Surrogate-model predictions

alpha-Al2O3 (R-3c), Be on Al's site next to Y on Al's site
functional: estimated HSE06
binding energy (positive if they attract) (Be_Al(-1) + Y_Al(0) → Be_Al–Y_Al(-1)): 0.27 eV

monoclinic HfO2 (P21/c), Li on Hf's site next to interstitial F
functional: ML-estimated HSE06
binding energy (positive if they attract) (Li_Hf(-3) + F_i(-1) → Li_Hf–F_i(-4)): -0.07 eV

3C-silicon carbide, (Bi_{Si}–Ga_{C}) defect complex
functional: estimated HSE06
binding energy (positive if they attract) (Bi_Si(+1) + Ga_C(+1) → Bi_Si–Ga_C(+2)): -0.06 eV

zinc-blende gallium arsenide (F-43m), (Hf_{Ga}–Zr_{Ga}) defect complex
functional: estimated HSE06
binding energy (positive if they attract) (between neutral defects): -0.09 eV

ordered Hf0.5Zr0.5O2 (Pc), (Na_{Zr}–Sc_{Hf}) defect complex, an ordered alloy
functional: ML-estimated HSE06
binding energy (positive if they attract) (Na_Zr(-1) + Sc_Hf(-1) → Na_Zr–Sc_Hf(-2)): 0.18 eV